Predictions of a model fitted to DFT for real and hypothetical materials (not simulated directly)

Na(110)/rutile-type MgF2(110) by ML-r2SCAN+rVV10 with HSE06 band edges → Schottky barrier to the conduction band 1.47 eV
Sb(0001) on Ca-ended CaZrO3(010) (orthorhombic perovskite structure) by ML-r2SCAN+rVV10 with HSE06 band edges → Schottky barrier to the conduction band 3.28 eV
Pt3Sn(111)/zircon-type YVO4(100) by ML-r2SCAN+rVV10 with HSE06 band edges → Schottky barrier to the conduction band 0.66 eV
Ni(111) on Ga2O3(0001) (corundum structure) by ML-r2SCAN+rVV10 with HSE06 band edges → Schottky barrier to the conduction band 1.94 eV
TiAl(101)/rutile-type ZnF2(110) by ML-r2SCAN+rVV10 with HSE06 band edges → Schottky barrier to the conduction band 1.19 eV
Os(0001) on TiO2(110) (rutile structure) by ML-r2SCAN+rVV10 with HSE06 band edges → Schottky barrier to the conduction band 0.55 eV
V(110)/wurtzite-type AlN(10−10) by ML-r2SCAN+rVV10 with HSE06 band edges → Schottky barrier to the conduction band 2.60 eV
TiAl(101)/K-ended cubic perovskite-type KMgF3(001) by ML-r2SCAN+rVV10 with HSE06 band edges → Schottky barrier to the conduction band 3.34 eV
Cr(110)/Ga2O3(010) (β-gallia type) by ML-r2SCAN+rVV10 with HSE06 band edges → Schottky barrier to the conduction band 0.50 eV
Pb(001)/andalusite-type Al2SiO5(001) by ML-r2SCAN+rVV10 with HSE06 band edges → Schottky barrier to the conduction band 3.33 eV
Re(0001)/wurtzite-type ZnO(11−20) by ML-r2SCAN+rVV10 with HSE06 band edges → Schottky barrier to the conduction band -0.01 eV
W(110)/scheelite-type LiYF4(112) by ML-r2SCAN+rVV10 with HSE06 band edges → Schottky barrier to the conduction band 3.92 eV
Pd(111)/pseudobrookite-type Ta3N5(110) by ML-r2SCAN+rVV10 with HSE06 band edges → Schottky barrier to the conduction band 0.81 eV
Cu(001) on NaF(110) (rock salt structure) by ML-r2SCAN+rVV10 with HSE06 band edges → Schottky barrier to the conduction band 3.41 eV
Ta(110)/litharge-type PbO(001) by ML-r2SCAN+rVV10 with HSE06 band edges → Schottky barrier to the conduction band 0.52 eV
Pt(111) on CaF2(111) (fluorite structure) by ML-r2SCAN+rVV10 with HSE06 band edges → Schottky barrier to the conduction band 5.01 eV
Ta(110)/wurtzite-type ZnO(11−20) by ML-r2SCAN+rVV10 with HSE06 band edges → Schottky barrier to the conduction band -0.26 eV
Sb(0001)/scheelite-type BaWO4(101) by ML-r2SCAN+rVV10 with HSE06 band edges → Schottky barrier to the conduction band 3.63 eV
Ga(010) on GeO2(101) (rutile structure) by ML-r2SCAN+rVV10 with HSE06 band edges → Schottky barrier to the conduction band 0.50 eV
CuZn(110) on YAlO3(010) (orthorhombic perovskite structure) by ML-r2SCAN+rVV10 with HSE06 band edges → Schottky barrier to the conduction band 3.85 eV
Cu(001)/orthorhombic perovskite-type LaScO3(010) by ML-r2SCAN+rVV10 with HSE06 band edges → Schottky barrier to the conduction band 3.08 eV
Rh(001) on ZnO(11−20) (wurtzite structure) by ML-r2SCAN+rVV10 with HSE06 band edges → Schottky barrier to the conduction band 0.36 eV
Pt(001) on YAlO3(001) (orthorhombic perovskite structure) by ML-r2SCAN+rVV10 with HSE06 band edges → Schottky barrier to the conduction band 4.24 eV
CuPd(110)/Si3N4(0001) (α-silicon nitride type) by ML-r2SCAN+rVV10 with HSE06 band edges → Schottky barrier to the conduction band 4.19 eV